Q: What does ML-r2SCAN+rVV10 shifted to the HSE06 gap give for tetragonal CdHgBr4 in P-4m2?
A: The onset of direct absorption at 1 per μm is 2.89 eV.